Estimates for ideal, clean interfaces

Compound, Theory, Remark, Ideal work of separation (W_sep) [J m⁻²]
Cmcm CrB(010) on I4/mcm KInTe2(100), ML-predicted r²SCAN+rVV10, this method failed a lab check: work of separation, 1.84
P-3m1 ZrTe2(0001) on P63/mmc Ti(0001), ML-predicted r²SCAN+rVV10, -, 1.95